Within ML-r2SCAN+rVV10, K3Tl5Cl8 [P1] is found to have a mh* of 1.3 m0.